crystal & method & unrelaxed work of separation W$_{sep}$ [J/m^2] \\
\hline
monolayer ZrS3 on Co(0001) & ML-r²SCAN+rVV10 & 2.4 \\
ML MoSi$_2$N$_4$/HfTe$_2$ & ML-r²SCAN+rVV10 & 0.3 \\
ML PbI$_2$/Ta$_2$Se & ML-r²SCAN+rVV10 & 0.2 \\
monolayer GeSe on Y(0001) & ML-r²SCAN+rVV10 & 4.3 \\
ML h-BN/Fe (100) & ML-r²SCAN+rVV10 & 0.8 \\
ML HfS$_2$/NbSe$_2$ & ML-r²SCAN+rVV10 & 0.3 \\
ML TiS$_3$/Sn (100) & ML-r²SCAN+rVV10 & 0.4 \\
ML PbI$_2$/Y (0001) & ML-r²SCAN+rVV10 & 3.1 \\
monolayer PdS2 on WSi2(110) & ML-r²SCAN+rVV10 & 1.9 \\
ML α-In$_2$Se$_3$ (octahedral In down)/V (110) & ML-r²SCAN+rVV10 & 6.1 \\
ML PbI$_2$/Re (10$\bar{1}$0) & ML-r²SCAN+rVV10 & 0.7 \\
ML ZrSe$_2$/W (110) & ML-r²SCAN+rVV10 & 1.8 \\